{"compound": "Cs2NaSbCl6", "space_group": "P2_1/c, #14", "method": "ML-r²SCAN+rVV10", "hole eff. mass [m₀]": 3.8}
{"compound": "C24H20AsI", "space_group": "I-4, #82", "method": "ML-r²SCAN+rVV10", "hole eff. mass [m₀]": 13.2}
{"compound": "K2Cd3Cl8", "space_group": "C2/m, #12", "method": "ML-r²SCAN+rVV10", "hole eff. mass [m₀]": 6.6}
{"compound": "Y11PtF36", "space_group": "P1, #1", "method": "ML-DFT-r2SCAN", "hole eff. mass [m₀]": 38}
{"compound": "AgZnCrF6", "space_group": "P-31c", "method": "ML-r²SCAN+U", "hole eff. mass [m₀]": 7.4}
{"compound": "Tl2PuTa3O12", "space_group": "R-3m, #166", "method": "ML-DFT-r2SCAN", "hole eff. mass [m₀]": 2.98}
{"compound": "Zr3O5(O2)", "space_group": "P2_1/c, #14", "method": "ML-HSE06 with spin-orbit coupling where it matters, averaged at 300 K, over all directions", "average effective mass of holes with the HSE06 hybrid functional [m₀]": 2.98}
{"compound": "C8H9F2Y3O4", "space_group": "P2_1, #4", "method": "ML-r²SCAN+rVV10", "hole eff. mass [m₀]": 5.2}